ML-hybrid DFT (HSE06) predicts that CoTiTeO6 [P-31c] has a predicted energy gap of 3.53 eV. ML-r2SCAN+rVV10 predicts that Fm-3m TiN(100) on Pm-3n Nb3Au(110), fit 4 (remark: this method failed a lab check) has a work of separation of 3.06 J m⁻². ML-r2SCAN+rVV10 with HSE06 band edges gives the P63/mmc Ti2AlC(0001)/Pnnm RuSb2(110) interface, fit 2 (remark: this method failed a lab check) an electron Schottky barrier of -0.03 eV. ML-RPBE gives the (111) surface of CuOs7 [Fm-3m] a RPBE-calculated adsorption energy E_ads for OH of 0.13 eV. ML-HSE06+D3 predicts that SiOF2 [P-1] has a formation energy per atom of -3.16 eV atom⁻¹. ML-DFT (r2SCAN) predicts that Re3Ta/a-HfSiO4 (remark: a learned potential made the glass) has an unrelaxed interfacial separation energy per unit area of 1.99 J m⁻². ML-r2SCAN+rVV10, quasi-harmonic to first order gives Li26CuBi9 [P63/mcm] a r²SCAN orientation-averaged coefficient of linear thermal expansion at room temperature of 23.7 ×10⁻⁶ K⁻¹. ML-r2SCAN+U predicts that NiPdV2O8 [P-3m1] (remark: without LO-TO splitting) has a highest Γ-point phonon frequency of 960 cm-1.